Crystal & Symmetry & System & Theory & Remark & Result \\
\hline
HgAg$_2$SiTeS$_3$ & Cm & - & ML-HSE06 with spin-orbit coupling where it matters, averaged at 300 K, over all directions & - & direction-averaged hole mass from HSE06 0.76 mₑ \\
SrY2Ir9 & R-3m & - & ML-r²SCAN & - & intrinsic resistivity at 300 K 120 uOhm cm \\
BiCoCu$_2$O$_5$ & Pm & - & ML-r2SCAN+U & - & enthalpy of formation -0.99 eV/atom \\
P6/mmm NbAu2(11-20) on F-43m ScNiBi(110) & - & - & ML-r2SCAN+rVV10 with HSE06 band edges & this method failed a lab check & E$_c$ − E$_F$ at the interface 0.19 eV \\
IrRuO$_3$(011) surface & Pm & - & ML-RPBE & - & adsorption energy of atomic chlorine at the GGA-RPBE level -0.79 eV \\
amorphous aluminum-boron-carbon-nitrogen (69 at.% Al, 13 at.% B, 11 at.% C and 7 at.% N, 2.537 g/cc) & - & - & ML-r2SCAN+rVV10 & a learned potential made the glass & ΔE$_f$ 0.04 eV/atom \\
GaMnMoC & P$\bar{6}$m2 & - & ML-r²SCAN & - & enthalpy of formation -0.13 eV/atom \\
LaTlO3 & Pnma & (010) surface & an ML model of the study of adsorption in HSE06 (starting from r2SCAN's structures) & - & E$_{ads}$(F) from HSE06 0.99 eV \\